Machine-learning estimates, not calculations

Within ML-r²SCAN+rVV10, Nb3Pt(100) [Pm-3n] covered by Au(111) [Fm-3m] is found to have a work of separation W_sep of 3.72 J m⁻². Within ML-r²SCAN+rVV10, Pm-3m ZrRu(111) on P-3m1 Pr2O2S(0001) (remark: this method failed a lab check: work of separation) is found to have a work of separation W_sep of 1.94 J m⁻². Within ML-r²SCAN+rVV10, Ca(111) on a MoC(10−11) substrate (remark: this method has passed no lab check, and failed one on pairs that react) is found to have a work of separation W_sep of 2.35 J m⁻². Within ML-r²SCAN+rVV10, TaIr3(111) [Pm-3m] covered by CuAl2(211) [I4/mcm] is found to have a work of separation W_sep of 4.28 J m⁻². Ca(001) on a LaInO3(001) substrate was studied in ML-r²SCAN+rVV10 (remark: this method failed a lab check: a work of adhesion's change between two substrates), where its work of separation W_sep equals 2.4 J m⁻². TiSe(10-10) [P63/mmc] covered by Ni3C(10-14) [R-3c] was studied in ML-r²SCAN+rVV10, where its work of separation W_sep equals 2.49 J m⁻². Within ML-r²SCAN+rVV10, ThNi2(0001) [P6/mmm] covered by Zr5Al3C(0001) [P63/mcm] is found to have a work of separation W_sep of 4.26 J m⁻². Within ML-r²SCAN+rVV10, BaCu4S3(010) [Cmcm] covered by LaMg(100) [Pm-3m] (remark: this method failed a lab check: work of separation) is found to have a work of separation W_sep of 1.44 J m⁻². P4/mbm Nb3B2(100) on P4/mbm Mo3B2(100) was studied in ML-r²SCAN+rVV10, where its work of separation W_sep equals 7.86 J m⁻². KHoS2(0001) [R-3m] covered by Pd(100) [Fm-3m] was studied in ML-r²SCAN+rVV10 (remark: this method failed a lab check: work of separation), where its work of separation W_sep equals 0.48 J m⁻². I4/mmm MoSi2(110) on Fm-3m Pd(100) was studied in ML-r²SCAN+rVV10, where its work of separation W_sep equals 4.42 J m⁻². Nb3Al2C(110) [P4132] covered by Pt2Si(101) [I4/mmm] was studied in ML-r²SCAN+rVV10, where its work of separation W_sep equals 3.61 J m⁻². Within ML-r²SCAN+rVV10, Ir2Si(001) [Pnma] covered by CuTe(001) [Pmmn] is found to have a work of separation W_sep of 1.12 J m⁻². Pm-3m NiAl(110) on P4132 Nb3Al2C(110) was studied in ML-r²SCAN+rVV10, where its work of separation W_sep equals 3.25 J m⁻². Pmmn Cu3Ge(001) on P63/mmc Os(10-10) was studied in ML-r²SCAN+rVV10, where its work of separation W_sep equals 4.69 J m⁻². Within ML-r²SCAN+rVV10, Cu2ZnSnSe4(100) [I-4] covered by ThSe(100) [Fm-3m] (remark: this method failed a lab check: work of separation) is found to have a work of separation W_sep of 1.29 J m⁻². CdO(100) [Fm-3m] covered by SiTe2(0001) [P-3m1] was studied in ML-r²SCAN+rVV10 (remark: this method failed a lab check: work of separation), where its work of separation W_sep equals 0.53 J m⁻². Within ML-r²SCAN+rVV10, Cu2GeSe3(010) [Cc] covered by Cu3TaSe4(110) [P-43m] is found to have a work of separation W_sep of 0.7 J m⁻². Within ML-r²SCAN+rVV10, BN(110) [F-43m] covered by Bi2GeO5(100) [Cmc21] is found to have a work of separation W_sep of 1.81 J m⁻². Within ML-r²SCAN+rVV10, Imm2 SrSi6N8(100) on Pbcn AlTaO4(010) is found to have a work of separation W_sep of 2.94 J m⁻². Within ML-r²SCAN+rVV10, ZnSnP2(101) [I-42d] covered by PdCoO2(01-12) [R-3m] (remark: this method failed a lab check: work of separation) is found to have a work of separation W_sep of 1.45 J m⁻². Ag(111) on a WSi2(101) substrate was studied in ML-r²SCAN+rVV10 (remark: this method has passed no lab check, and failed one on pairs that react), where its work of separation W_sep equals 2.25 J m⁻². CoAl(110) on Pd2Si(11−21) (Fe2P structure) was studied in ML-r²SCAN+rVV10 (remark: this method has passed no lab check, and failed one on pairs that react), where its work of separation W_sep equals 3.23 J m⁻². Sc(0001) on a Ti-terminated TiB2(0001) substrate was studied in ML-r²SCAN+rVV10 (remark: this method has passed no lab check, and failed one on pairs that react), where its work of separation W_sep equals 3.45 J m⁻².